These calculated values have been blurred a little, so none is exact.

The E_m (3D, upper bound) for diffusion of interstitial F in α-quartz germania (q=+1), according to approximate r2SCAN, is about 1.6 eV.
According to approximate r2SCAN, the E_m (3D, upper bound) for diffusion of the Ge_Ta-Vac_Ta complex in WC-type tantalum nitride equals 4.34 eV.
The predicted maximum saddle-point energy of jumps in which the solute moves for diffusion of the Si_Hf-Vac_Hf complex in monoclinic hafnia (q=-4), using approximate HSE06, is 4.28 eV.
The approximate r2SCAN vacancy–solute binding energy (positive values indicate attraction) for diffusion of the Ag_Al-Vac_Al complex in aluminum is 0.08 eV.
The approximate HSE06 functional places the binding energy of the complex for Fermi level at the conduction band minimum (energy cost of separating the pair) for the vacancy-vacancy pair (Vac_O–Vac_O) in cuprite copper(I) oxide at about -0.1 eV.
What does approximate r2SCAN give for the ε(0/-) − E_v of the Ca-Sc pair (Ca_Zr–Sc_Zr) in monoclinic zirconium dioxide (P21/c) (remark: the host may rearrange around Ca_Zr–Sc_Zr(0); the host may rearrange around Ca_Zr–Sc_Zr(-1))? about 0.4 eV.
Question: For the N-N pair (N_O–N_O) in alpha-quartz silica (remark: the host may rearrange around N_O–N_O(+2)), what is the ε(2+/+) − E_v in approximate HSE06? Answer: 1.1 eV.
Using approximate r2SCAN, we find that the binding energy of the complex for (F_O–F_O) (q = 0) formed from F_O (q = -1) + F_O (q = +1) (energy cost of separating the pair) for the F-F pair (F_O–F_O) in theta-aluminum oxide is about 1.35 eV.
For Ga on top of AlN (000-1) (remark: this method failed its lab check), the barrier height Φ_Bp at the approximate r²SCAN with HSE06 band edges level of theory is 3.39 eV.
Property: metastable ε(+/0) − E_v; system: a Ge substitutional on Y in C-type yttria; approximate HSE06 value: about 4.33 eV.
The approximate HSE06 result for the metastable E_c − ε(2+/+) of the Mg-vacancy pair (Mg_Ga–Vac_As) in gallium arsenide is 1.44 eV.
For the segregation energy per point defect of a Σ11(332) grain boundary in Ir with Cl for its roomy atom and Cl for its tight atom, approximate r²SCAN (VASP, on a learned potential's structure, coarse mesh) yields -2.58 eV.
Property: lowest site segregation energy ΔE_seg; system: Ba in Au at 550 K; approximate r2SCAN value: -1.91 eV.
The interfacial segregation energy relative to bulk In0.5Ga0.5As obtained with approximate r2SCAN for interstitial F at the In0.5Ga0.5As/InP(001) interface (2D concentration of 0.72×10¹⁴ atoms per cm²) is about -0.3 eV.
What does approximate HSE06 give for the metastable E_c − ε(2+/+) of the C-W pair (C_O–W_Hf) in monoclinic hafnia (remark: C_O–W_Hf can rearrange into a lower defect)? about 3.13 eV.
